Machine-learning estimates, not calculations

## trigonal TiS2(0001) covered by hexagonal TaB2(0001)
ML-estimated r2SCAN+rVV10 results
remark: this method failed a lab check: work of separation
interfacial work of separation: 2.88 J/m²